# Predictions of a model fitted to DFT for possibly hypothetical materials

At the ML-r2SCAN level, Y₂GaSe (R3̄m) shows a vibrational zero-point energy of 25 meV/atom.

At the ML-r2SCAN level, KGa(SeO4)2 (R-3) shows a vibrational zero-point energy of 73 meV/atom.

At the ML-r²SCAN+U level, KV(WO₄)₂ (P2₁/m) shows a vibrational zero-point energy of 69 meV/atom.

At the ML-r²SCAN+U level, BaCo2GeO6 (I4/mmm) shows a vibrational zero-point energy of 71 meV/atom.

According to ML-r2SCAN, C₇H₈O₂S (P2₁/c) has a vibrational zero-point energy of 209 meV/atom.

According to ML-r²SCAN+U, ScAsO₃ (C2/c) has a vibrational zero-point energy of 67 meV/atom.

At the ML-r2SCAN level, LaIrGa3 (I4mm) shows a vibrational zero-point energy of 24 meV/atom.

At the ML-r²SCAN+rVV10 level, Rb₁₈Pd₂Se₄I₁₅Cl₁₅ (P2) shows a vibrational zero-point energy of 18 meV/atom.

According to ML-r2SCAN, LiO₃ (Imm2) has a vibrational zero-point energy of 74 meV/atom.

At the ML-r2SCAN level, P₂Pd₃S₈ (Pbam) shows a vibrational zero-point energy of 49 meV/atom.

According to ML-r2SCAN, AlSc3C2 (P63/mmc) has a vibrational zero-point energy of 58 meV/atom.

According to ML-r2SCAN, YZnIrRu (Pm) has a vibrational zero-point energy of 26 meV/atom.